Approximate values from a learned model for materials that may not exist (not calculations).

## MgNi₄O₅ [C2, no. 5]
ML-r2SCAN+U results
isochoric specific heat at 298 K: 0.582 J/(g K)

## Mn2SnS6 [C2/m]
ML-r2SCAN+rVV10 results
isochoric specific heat at 298 K: 0.472 J/(g K)

## Ag₃Al(CN)₆ [P-31m, no. 162]
ML-r2SCAN results
isochoric specific heat at 298 K: 0.585 J/(g K)

## La2NBr2F [Ibam]
ML-r2SCAN+rVV10 results
isochoric specific heat at 298 K: 0.288 J/(g K)